Machine-learning estimates, not calculations

Formula & System & Theory & Binding energy at E_F = the conduction band's bottom [eV] \\
\hline
m-HfO2 & interstitial beryllium paired with an O_i interstitial & ML-estimated HSE06 & 0.09 \\